# Output of a DFT surrogate for possibly hypothetical materials

Within ML-r²SCAN+rVV10, AuZn (100) [Pm-3m]/SnWO4 (010) [Pnna] (remark: this method failed a lab check) is found to have a W_sep of 0.8 J/m².
Within ML-DFT-r2SCAN, Pr2Cr2CBr4F [P42/n] is found to have a compression modulus of 38 GPa.
amorphous hafnium yttrium zirconium silicon oxynitride (Hf0.36Y0.24Zr0.23Si0.17O0.807N0.715) was studied in ML-r²SCAN+rVV10 (remark: a learned potential made the glass), where its E_form equals -2.7 eV per atom.
Li5Ca3Ag2 [P2/m] was studied in ML-r²SCAN, quasi-harmonic to first order, where its mean linear thermal expansion coefficient at 300 K from r2SCAN equals 26 ppm/K.
SnO2 (100) [P42/mnm] covered by La2Si2O7 (011) [P21/c] was studied in ML-r²SCAN+rVV10 with HSE06 band edges, where its valence band offset Ev(film) − Ev(substrate) equals 1.5 eV.
Within ML-r²SCAN+rVV10, Rb2Cs3CuAs2 [P63/mmc] is found to have a conduction-band effective mass of 0.26 mₑ.
Within ML-r²SCAN+rVV10, Cd(0001) on Sr-ended SrHfO3(010) (orthorhombic perovskite structure) (remark: this method failed a lab check) is found to have a W_sep of 0.7 J/m².
Within ML-DFT-r2SCAN, La20TiAg3Se12S4 [Immm] is found to have an estimated energy band gap of 0.0 eV.
Sr3In13Co3Ir7Ru12 [Pm-3n] was studied in ML-DFT-r2SCAN, where its estimated energy band gap equals 0.0 eV.
Within ML-DFT-HSE06, CuGeN2 [Pna21] is found to have an optical dielectric constant of 6.6.
Within ML-DFT-r2SCAN, BaSr3Sb12As4O44 [Cmc21] is found to have a Tr(κL)/3 of the isotopically pure material at 300 K (BTE, r2SCAN functional) of 4 W m-1 K-1.
Al0.75Ga0.25As0.5625Sb0.4375/In0.6875Al0.3125As0.125P0.875 on InAs(001) was studied in ML-HSE06 with spin–orbit coupling (remark: this method failed a lab check), where its valence band offset Ev(first layer) − Ev(second layer) equals 0.4 eV.
Within ML-r²SCAN+rVV10, NaAlSe2 [I4/mcm] is found to have an effective mass (holes) of 0.9 mₑ.
Within ML-r²SCAN+rVV10 with HSE06 band edges, RuTe2 (100) [Pa-3] covered by BiOF (001) [P4/nmm] is found to have a valence band offset Ev(film) − Ev(substrate) of -2.4 eV.
Interstitial O in Li5BiO [P212121] was studied in ML-r²SCAN with HSE06 band edges (remark: further charges may be stable), where its (0/1+) donor level above the valence band equals 0.0 eV.
A (001)-oriented surface of BaNiP2O7 [P21/c] (from the bulk band edges) was studied in ML-DFT-HSE06, where its ionization potential equals 7.9 eV.
Within ML-DFT-r2SCAN, LuAlCO [P63mc] (remark: without LO-TO splitting) is found to have a highest-frequency Γ mode without LO–TO splitting of 780 1/cm.
Within ML-r²SCAN on a learned potential's paths, migration of the calcium vacancy in BaCa2Ga2 [C2/m] (path: the easiest) is found to have an activation energy for migration of 0.5 eV.
Within ML-DFT-HSE06, a (10-1)-oriented surface of Ca2ZnAsN [P21/m] (from the bulk band edges) is found to have an ionization potential of 3.7 eV.
RbCa2Cl5 [C2/m] was studied in ML-r²SCAN+rVV10, where its compression modulus equals 19 GPa.
Within ML-r²SCAN+rVV10, a neutral Bi vacancy in BiS2 [C2/m] (Bi-rich) is found to have a ΔEf of 2.9 eV.
Within ML-r²SCAN with HSE06's shift, amorphous tantalum aluminum oxynitride (Ta0.83Al0.17O1.499N0.554) (remark: a learned potential made the glass; this method failed a lab check) is found to have an estimated Tauc gap energy ET of 3.6 eV.
Within ML-r²SCAN+rVV10 with HSE06 band edges, the Tl (10-10)/monolayer GaTe contact (remark: this method failed a lab check) is found to have a barrier height ΦBn of 0.4 eV.
MoIr deposited on 6H-SiC (000-1) was studied in ML-r²SCAN with HSE06 band edges (remark: this method failed a lab check), where its barrier height ΦBn equals 0.9 eV.